Ba2MgO3 (Cmce)
functional: ML-r²SCAN
hole effective mass along c: 2.64 m0

ZrV5 (Cmme)
functional: ML-r²SCAN
elastic constant C66: 38.0 GPa